{"compound": "orthorhombic PdRh2VP2", "space_group": "Pmc2_1", "method": "ML-DFT-r2SCAN", "remark": "probably metallic, and in good metals electrons carry most of the heat", "minimum lattice thermal conductivity [W m⁻¹ K⁻¹]": 1.13}
{"compound": "tetragonal PtSnY2", "space_group": "P4/mmm", "method": "ML-DFT-r2SCAN", "remark": "probably metallic, and in good metals electrons carry most of the heat", "minimum lattice thermal conductivity [W m⁻¹ K⁻¹]": 0.510}
{"compound": "rhombohedral PdRu8Ca3", "space_group": "R-3m", "method": "ML-DFT-r2SCAN", "remark": "probably metallic, and in good metals electrons carry most of the heat", "minimum lattice thermal conductivity [W m⁻¹ K⁻¹]": 0.803}
{"compound": "hexagonal Ni12Al6Sc2Hf3Y", "space_group": "P-6m2", "method": "ML-DFT-r2SCAN", "remark": "probably metallic, and in good metals electrons carry most of the heat", "minimum lattice thermal conductivity [W m⁻¹ K⁻¹]": 1.08}
{"compound": "rhombohedral RhY2Ge3", "space_group": "R-3m", "method": "ML-DFT-r2SCAN", "remark": "probably metallic, and in good metals electrons carry most of the heat", "minimum lattice thermal conductivity [W m⁻¹ K⁻¹]": 0.810}
{"compound": "triclinic GaInZnTe2Se2", "space_group": "P1", "method": "ML-r²SCAN+rVV10", "minimum lattice thermal conductivity [W m⁻¹ K⁻¹]": 0.439}
{"compound": "tetragonal ZnRu3Hf2", "space_group": "P4/mmm", "method": "ML-DFT-r2SCAN", "remark": "probably metallic, and in good metals electrons carry most of the heat", "minimum lattice thermal conductivity [W m⁻¹ K⁻¹]": 0.93}
{"compound": "triclinic CoCr4BSe8", "space_group": "P1", "method": "ML-DFT-r2SCAN", "remark": "probably metallic, and in good metals electrons carry most of the heat", "minimum lattice thermal conductivity [W m⁻¹ K⁻¹]": 0.748}
{"compound": "cubic PaLiO3", "space_group": "P2_13", "method": "ML-DFT-r2SCAN", "minimum lattice thermal conductivity [W m⁻¹ K⁻¹]": 1.02}
{"compound": "Ba2PdAu3Zn4", "space_group": "P4mm", "method": "ML-DFT-r2SCAN", "remark": "probably metallic, and in good metals electrons carry most of the heat", "minimum lattice thermal conductivity [W m⁻¹ K⁻¹]": 0.386}
{"compound": "orthorhombic Be2ZnSe3", "space_group": "P2_12_12", "method": "ML-r²SCAN+rVV10", "minimum lattice thermal conductivity [W m⁻¹ K⁻¹]": 0.92}
{"compound": "trigonal RuCr2MnSc4O14", "space_group": "P321", "method": "ML-r²SCAN+U", "minimum lattice thermal conductivity [W m⁻¹ K⁻¹]": 1.92}
{"compound": "orthorhombic Au4PtTl2S5", "space_group": "Pmmn", "method": "ML-r²SCAN+rVV10", "minimum lattice thermal conductivity [W m⁻¹ K⁻¹]": 0.307}
{"compound": "orthorhombic AgFeB", "space_group": "Pnma", "method": "ML-DFT-r2SCAN", "remark": "probably metallic, and in good metals electrons carry most of the heat", "minimum lattice thermal conductivity [W m⁻¹ K⁻¹]": 1.18}
{"compound": "tetragonal Cu4IrCa5", "space_group": "P4/mmm", "method": "ML-DFT-r2SCAN", "remark": "probably metallic, and in good metals electrons carry most of the heat", "minimum lattice thermal conductivity [W m⁻¹ K⁻¹]": 0.590}
{"compound": "SrBaIn2", "space_group": "I4/mmm", "method": "ML-DFT-r2SCAN", "remark": "probably metallic, and in good metals electrons carry most of the heat", "minimum lattice thermal conductivity [W m⁻¹ K⁻¹]": 0.344}